Sc2Cr3B4 (space group P21/c) by ML-DFT (r2SCAN) → elastic constant (C33) 356 GPa
CaGe3Mn4 (space group R-3m) by ML-DFT (r2SCAN) → highest plasma frequency 2.76 eV
Sc4AsO2 (space group No. 166) by ML-r2SCAN+rVV10 → volume 16.0 Å³ per atom
PtCu2Zn6 (space group No. 12) by ML-DFT (r2SCAN) → lowest plasmon 13.6 eV
U5Nb2BSe7 (space group No. 5) by ML-DFT (r2SCAN) → spin polarisation at Fermi level 66 %
Ba2BiFeTe5 (space group No. 62), at 300 K by ML-r2SCAN+rVV10 → median speed (heat carriers) 1.32 km/s
hexagonal NbN (10-12) on top of YScO3 (001) by ML-r2SCAN+rVV10 with HSE06 band edges (remark: this method failed a lab check) → hole barrier 3.97 eV
Zr2Bi4Zn3 (space group C2/m) by ML-DFT (r2SCAN) → absorption of a small sphere in water (700 to 1350 nm) 3.99 μm²/μm³
Y3ScZn4Fe4 (space group No. 59) by ML-DFT (r2SCAN) → vibrational free energy (600 K) -168 meV/atom
CaH2RhIn (space group No. 123) by ML-DFT (r2SCAN) → absorption of a small sphere in water (400 to 700 nm) 26.9 μm²/μm³
Sc2PO4(AsO4) (space group No. 119) by ML-DFT (r2SCAN) → mean longitudinal polar phonon 74.6 meV
SrMgCo2Ge2 (space group P-3m1) by ML-DFT (r2SCAN) → least unscreened plasma energy over polarisations 1.50 eV